Surrogate-model predictions

| formula | method | ideal work of separation (W_sep) [J/m^2] |
|---|---|---|
| hexagonal Tc(0001)/tetragonal CuAl2(101) | ML-estimated r2SCAN+rVV10 | 3.94 |
| rhombohedral PdCoO2(01-15)/cubic HfRu(110) | ML-estimated r2SCAN+rVV10 | 3.78 |
| L12 ScRh3(100)/bcc Na(110) | ML-estimated r2SCAN+rVV10 | 1.64 |
| tetragonal YSi2(101)/cubic TaN(100) | ML-estimated r2SCAN+rVV10 | 1.75 |